Estimated by a model fitted to DFT

Calculations on the interstitial N atom carrying total charge -1 in SiC (3C) with surrogate HSE06 yield a migration barrier of 2.21 eV.